# Approximate values from a learned model for materials that may not exist (not first-principles results)

[ML-RPBE] AgBa5In2 (1 1 0) (space group #140): E_ads(N) from RPBE = -0.6 eV
[ML-r2SCAN+rVV10] calcium orthostannate (010) covered by trinickel phosphide (101) (remark: this method failed a lab check): W_sep = 1.9 J/m^2